| Compound | Space group | Functional | Result |
|---|---|---|---|
| Y16In12NiIr3 | R-3m | ML-r2SCAN | C12 48 GPa |
| SrRhCoGe₂ | #119 | ML-r2SCAN | cohesive energy per atom 4.54 eV per atom |
| Ir₅Ge | #65 | ML-r2SCAN | bulk modulus (K) 315 GPa |
| Y₂Au₃Al₄I | #115 | ML-r2SCAN | interband contribution to ε_2 at 3 eV 13.5 |
| ScCu4Zn | F-43m | ML-r2SCAN | root mean square (RMS) electron velocity on the Fermi surface 5.03 ×10⁵ m/s |
| HfRuIr11 | C2/m | ML-r2SCAN | real part of the dielectric function at 633 nm -18.3 |
| Hf₉SiGe₂O₂₄ | #87 | ML-r2SCAN shifted to the HSE06 gap | birefringence at 589 nm 0.044 |
| MgZn4S5 | I-4 | ML-r2SCAN+rVV10 shifted to the HSE06 gap | estimated onset energy in excess of the band gap E_g 0.023 eV |
| Hf₂MoB₂ | #127 | ML-r2SCAN | L* 72.4 |
| Y₂Ta₁₄Cr₁₂NiGe₂ | #12 | ML-r2SCAN | Young's modulus 192 GPa |
| Pd₆SiBi₂ | #71 | ML-r2SCAN | reflectivity for light of wavelength 450 nm 52.1 % |
| LiBi₅Te₈ | #216 | ML-r2SCAN+rVV10 and r2SCAN | hole Fröhlich coupling constant 0.95 |